Properties predicted by machine learning for possibly hypothetical materials (not first-principles results).

[ML-r²SCAN+U] Mo2NaRbO4 (space group P6_3/mmc) (remark: without LO-TO splitting): top optical phonon = 621 cm-1